ML-r2SCAN meta-GGA predicts that a (010) slab of Sn2InPt2RhY3 in Amm2 has a directionally averaged tensile surface stress of 1.09 N/m.
ML-r2SCAN meta-GGA predicts that LiLuV2O7 in P21 has a refractive index anisotropy (Δn) of 0.101.
ML-r2SCAN+rVV10 and r2SCAN gives Si6Ge9Se8O12 in P2_1/c an effective longitudinal optical phonon frequency of 41.6 meV.
ML-r2SCAN meta-GGA gives Sc5AsSe5 in C2/m a Fermi velocity vF (rms) of 5.27 ×10⁵ m/s.
ML-r2SCAN+rVV10 with HSE06 band edges gives P63/mmc BaNiO3(11-20) on I-42d CuInSe2(101), fit 2 a ΔEc (BaNiO3 relative to CuInSe2) of 0.30 eV.
ML-r2SCAN meta-GGA gives In6CaGe2 in C2/m a total density of states (TDOS) at EF of 0.392 per eV per atom.
ML-r2SCAN+rVV10 gives YScBa2Se5 in Cmc2_1 (at 300 K) a τ_median of heat-conducting phonons of 10.6 ps.
ML-r2SCAN shifted to the HSE06 gap gives BiInRh2Y2 in R3 a birefringence at a wavelength of 589 nm of 0.185.
ML-r2SCAN meta-GGA predicts that Cu4IrBa2O8 in Cmmm has a total magnetic moment per atom of 0.001 μB per atom.
ML-r2SCAN+rVV10 shifted to the HSE06 gap gives B26H16N6 in P-1 a photon energy hν at the 10 per micron onset of direct absorption of 4.12 eV.
ML-HSE06 hybrid DFT gives a Cd antisite on the Te site (Cd_Te) in Cd7MnTe8 in F-43m (remark: further charges may be stable) a transition level ε(+/0) measured down from the CBM of 0.73 eV.
ML-r2SCAN meta-GGA gives Sr2Y6O11 in Pnnm a sum of IR intensities of 15858 km/mol.
ML-r2SCAN meta-GGA gives AmNa5O6 in C2/m a single-crystal elastic constant C11 of 118 GPa.
ML-r2SCAN meta-GGA gives Zr3HfC2S2 in P3m1 a CIELAB lightness L* of 73.0.
ML-r2SCAN shifted to the HSE06 gap predicts that HfNiTeO6 in P-31c has a V-number of 35.6.
ML-r2SCAN meta-GGA predicts that Ru2Pd2Mo2V9Ti9 in P6_3mc has a daylight transmittance of a 10 nm film of 15.9 %.
ML-r2SCAN+rVV10 gives Pmmn Ag3Sn(001) on P63/mmc YSF(10-10) a shortest interatomic distance across the interface of 2.39 Å.
ML-r2SCAN meta-GGA predicts that TaCu2BiO6 in P-1 has a density of 8.19 g cm⁻³.
ML-r2SCAN+U gives Cr2Zn10V15Mn3O40 in C2/m a highest phonon frequency ω_max of 703 1/cm.
ML-r2SCAN+U+rVV10 gives Fe5Cr2Ta6Rb2F48 in P-1 a separation of the two highest valence bands in the VBM spin channel of 0.161 eV.
ML-r2SCAN+SOC predicts that GaLaBa2O5 in P2_1/c has a r²SCAN bandgap including SOC of 4.33 eV.
ML-r2SCAN+rVV10 gives AlCd2LiSe4 in I-42m (at 300 K) a constant-volume heat capacity of 1.49 MJ/(m³ K).
ML-r2SCAN with HSE06 band edges predicts that a missing F atom (v_F) in Zn2Na3F7 in I4/mmm (in the growth that favours it most) (remark: further charges may be stable) has a formation energy in the +1 charge state with the Fermi level at the valence band maximum of -3.14 eV.
ML-r2SCAN meta-GGA gives Sr2Ca4Zr6Cl6O15 in I4/mmm (at 300 K) a lattice thermal conductivity (kL) of 2.66 W m-1 K-1.